Machine-learning estimates, not calculations

Formula; Symmetry; Case; Functional; Remark; Result
wurtzite ZnO; -; one As atom in place of a host Zn atom paired with F at a site normally held by O at nearest-neighbour distance; ML-HSE06; shallow levels aren't counted; transition level above valence band (+4/+2) 0.66 eV
c-BAs; -; N_As-N_i complex; surrogate HSE06; shallow levels aren't counted; transition level above valence band (0/-1) 0.59 eV
ferroelectric orthorhombic HfO2; -; Be replacing a Hf atom paired with a Ta atom occupying a Hf site; estimated HSE06; shallow levels aren't counted; -3/-5 level relative to the VBM 5.53 eV
InGaZnO4; P2/m; Ge on Zn's site next to interstitial Co, an ordered alloy; ML-HSE06; shallow levels aren't counted; transition level above valence band (+3/+1) 2.88 eV